{"compound": "Pd5Ir2", "space_group": "#166", "method": "ML-DFT (r2SCAN)", "estimated energy gap [eV]": 0.0}
{"compound": "Tl(0001) on Al-ended Nb2AlC(0001) (211 MAX structure)", "method": "ML-r²SCAN+rVV10", "remark": "this method failed a lab check", "work of separation [J m-2]": 1.5}
{"compound": "amorphous Zr0.7La0.3O1.13N0.48/SiGe interface", "method": "ML-r²SCAN with hybrid band edges", "remark": "a learned potential made the glass; this method failed a lab check", "electron tunneling barrier [eV]": 1.3}
{"compound": "glassy Zn26.7Ge18.5O36.7N18.1", "method": "ML-r²SCAN with HSE06's shift", "remark": "a learned potential made the glass; this method failed a lab check", "estimated E_Tauc [eV]": 2.7}